Learned estimates of DFT results (not first-principles results).

With ML-DFT-HSE06, we obtain for the (110) surface of Lu3In5O12 (Ia-3d) (from the bulk band edges) an ionization energy of 7.00 eV.

Calculations on SrTaCu2As3 (Cmce) with ML-DFT-r2SCAN yield a predicted band gap of 0.00 eV.

Calculations on NaVP2Se6 (C2) with ML-r2SCAN+rVV10 and PBEsol+U yield an electronic permittivity of 8.4.

Calculations on CuZn(110) on ScPO4(100) (zircon structure) with ML-r2SCAN+rVV10 with HSE06 band edges yield an electron barrier of 2.04 eV.

Calculations on the Al$_{0.125}$Ga$_{0.875}$As$_{0.625}$Sb$_{0.375}$–In$_{0.0625}$Ga$_{0.9375}$As$_{0.4375}$Sb$_{0.5625}$ heterointerface, coherently strained to (001)-oriented InP with ML-HSE06 with spin–orbit coupling (remark: this method failed a lab check) yield an electron barrier from the first layer into the second of -0.01 eV.

Calculations on W on Nb's site in Ag3NbS4 (P-43m) with ML-r2SCAN+rVV10 with HSE06 band edges (remark: further charges may be stable) yield a transition level above valence band (+1/0) of 1.27 eV.

Calculations on C14 ZrOs$_{2}$ with ML-DFT-HSE06 yield a predicted band gap of 0.00 eV.

With ML-r2SCAN+rVV10, we obtain for the BaY$_{2}$Te$_{4}$(100) surface (P2/m, #10) an ionization energy of 4.34 eV.

With ML-r2SCAN+rVV10, we obtain for the (100) surface of Be2Li2Se3 (C2/m) a surface energy of 0.40 J/m2.

With ML-r2SCAN+rVV10, we obtain for amorphous Si55Y31Zr14 oxide (remark: a learned potential made the glass) a formation energy of -3.34 eV/atom.

Calculations on amorphous Si45B14P9Se32 with ML-r2SCAN+rVV10 (remark: a learned potential made the glass) yield a Young's modulus of 52.2 GPa.

Calculations on Mg on Sc's site in BaCuScS3 (Cmcm) (in the growth that favours it most) with ML-r2SCAN with HSE06 band edges (remark: further charges may be stable) yield a formation energy with Fermi level in mid gap of -0.13 eV.

Calculations on KFr$_{2}$RhS$_{3}$ (C2/m, #12) with ML-r2SCAN+rVV10 yield a hole mass of 4.9 m_e.

With ML-DFT-r2SCAN, we obtain for NiAg2Cd (Fm-3m) a phonon-limited resistivity at 300 K of 4.60 μΩ cm.

Calculations on the (Cu_Zr + Zr_Cu) defect complex in ZrCu$_{6}$ (Cmcm, #63) (charge: 0) with ML-DFT-r2SCAN yield an energy to exchange two nearby atoms of 1.44 eV.

With ML-PBEsol+U, we obtain for HfCO3 (R-3c) (remark: without LO-TO splitting) a highest zone-center phonon frequency of 1361 cm-1.